Task: estimate the ML-r²SCAN+rVV10 result for W(VO4)2 (space group P-3m1, No. 164).
Answer: distance to the next conduction band 0.2 eV

Task: estimate the ML-r²SCAN+rVV10 result for Cu2MgSiTe3Se (space group Cm).
Answer: distance to the next conduction band 0.7 eV

Q: What does ML-r2SCAN give for RhTaS4 (space group Pbcn, No. 60)?
A: The distance to the next conduction band is 0.0 eV.

Task: estimate the ML-r²SCAN+rVV10 result for K4ZnAs2 (space group R-3m, No. 166).
Answer: distance to the next conduction band 1.9 eV

Task: estimate the ML-r2SCAN result for K2Al2TiO6 (space group P21, No. 4).
Answer: distance to the next conduction band 0.1 eV

Q: What does ML-r²SCAN+rVV10 give for C4H4B2N2O6 (space group Pbca, No. 61)?
A: The distance to the next conduction band is 0.0 eV.

Task: estimate the ML-r²SCAN+rVV10 result for RbKMg2Bi2 (space group P4mm, No. 99).
Answer: distance to the next conduction band 0.6 eV

Task: estimate the ML-r2SCAN result for Ca2MgTeO6 (space group C2/m, No. 12).
Answer: distance to the next conduction band 2.5 eV

Task: estimate the ML-r²SCAN+rVV10 result for C3H6O2 (space group P21/c, No. 14).
Answer: distance to the next conduction band 0.0 eV

Q: What does ML-r2SCAN give for Sr2Be2SnAs2F6 (space group P4/nmm, No. 129)?
A: The distance to the next conduction band is 0.2 eV.

Q: What does ML-r²SCAN+rVV10 give for Zn2Ga3Sb3TeS (space group Iba2, No. 45)?
A: The distance to the next conduction band is 0.3 eV.

Q: What does ML-r²SCAN+rVV10 give for Pb7H10O4S2 (space group Cc, No. 9)?
A: The distance to the next conduction band is 0.2 eV.